Learned estimates of DFT results for materials that may not exist (not simulated directly).

When Pr2InCu4Ge (space group #44) is calculated with ML-DFT (r2SCAN), the reflectivity at 450 nm is 47 %.
We ran ML-DFT (r2SCAN) on MgHfRhCu (space group F-43m) and found that its reflectivity at 450 nm is 42 %.
We ran ML-DFT (r2SCAN) on Mg3Mn4N4 (space group #166) and found that its reflectivity at 450 nm is 34 %.
We ran ML-r²SCAN+rVV10 on SrZn3Sb3 (space group #148) and found that its reflectivity at 450 nm is 40 %.
When MgV2Al (space group #225) is calculated with ML-DFT (r2SCAN), the reflectivity at 450 nm is 55 %.
We ran ML-r²SCAN+rVV10 on LaAcGeS (space group #71) and found that its reflectivity at 450 nm is 31 %.
When Mn3CuN (space group Pm-3m) is calculated with ML-DFT (r2SCAN), the reflectivity at 450 nm is 44 %.
When LiSn4Se8 (space group R-3m) is calculated with ML-DFT (r2SCAN), the reflectivity at 450 nm is 30 %.
We ran ML-DFT (r2SCAN) on Sc2BiSe2 (space group #139) and found that its reflectivity at 450 nm is 39 %.
We ran ML-DFT (r2SCAN) on CrSb2 (chromium diantimonide) (space group #58) and found that its reflectivity at 450 nm is 55 %.
When Mg5Ti2BiTe (space group #65) is calculated with ML-DFT (r2SCAN), the reflectivity at 450 nm is 49 %.
We ran ML-DFT (r2SCAN) on Sr2NiIrN2 (space group #136) and found that its reflectivity at 450 nm is 37 %.
We ran ML-DFT (r2SCAN) on Sc5In4Au (space group #123) and found that its reflectivity at 450 nm is 47 %.
We ran ML-r²SCAN+rVV10 on MgZrSb9Te5 (space group #160) and found that its reflectivity at 450 nm is 63 %.
We ran ML-DFT (r2SCAN) on Ag3Pt (space group P-6m2) and found that its reflectivity at 450 nm is 57 %.
When Ca5FeCo2Sn (space group #14) is calculated with ML-DFT (r2SCAN), the reflectivity at 450 nm is 49 %.
We ran ML-DFT (r2SCAN) on BaScPd4In2 (space group #187) and found that its reflectivity at 450 nm is 43 %.
When VGa2Co2Mo3 (space group #71) is calculated with ML-DFT (r2SCAN), the reflectivity at 450 nm is 59 %.
We ran ML-DFT (r2SCAN) on YLa2Rh4Ge3 (space group #115) and found that its reflectivity at 450 nm is 49 %.
We ran ML-DFT (r2SCAN) on Y3Sc5 (space group #65) and found that its reflectivity at 450 nm is 46 %.
When ScCoPtAl (space group #216) is calculated with ML-DFT (r2SCAN), the reflectivity at 450 nm is 46 %.
We ran ML-DFT (r2SCAN) on Mg3Pt2Zn (space group #62) and found that its reflectivity at 450 nm is 63 %.
We ran ML-DFT (r2SCAN) on ErPtIn5 (space group #123) and found that its reflectivity at 450 nm is 62 %.
When GaGeSb3 (space group #36) is calculated with ML-r²SCAN+rVV10, the reflectivity at 450 nm is 55 %.
When Ni2RhGaC (space group #123) is calculated with ML-DFT (r2SCAN), the reflectivity at 450 nm is 41 %.
When CuGe2SeS3 (space group #166) is calculated with ML-DFT (r2SCAN), the reflectivity at 450 nm is 32 %.
We ran ML-DFT (r2SCAN) on TeGa4Zn5 (space group #123) and found that its reflectivity at 450 nm is 77 %.
When WRh4Zn3 (space group #123) is calculated with ML-DFT (r2SCAN), the reflectivity at 450 nm is 58 %.
When ScV2Cd20 (space group Fd-3m) is calculated with ML-DFT (r2SCAN), the reflectivity at 450 nm is 68 %.
We ran ML-DFT (r2SCAN) on AsCr4S8 (space group #216) and found that its reflectivity at 450 nm is 34 %.
We ran ML-DFT (r2SCAN) on Pd5Pt6Sb (space group #71) and found that its reflectivity at 450 nm is 63 %.
We ran ML-DFT (r2SCAN) on Ca3Zn9Ga2 (space group #71) and found that its reflectivity at 450 nm is 68 %.